Machine-learning estimates for materials that may not exist (not simulated directly)

At the ML-r²SCAN level, Sc$_{2}$CrZnC in P4/mmm shows a resistivity–mean free path product (ρλ) of 23.3 ×10⁻¹⁶ Ω m². According to ML-r²SCAN, NdOs2B2 in Fddd has a resistivity–mean free path product (ρλ) of 26.3 ×10⁻¹⁶ Ω m².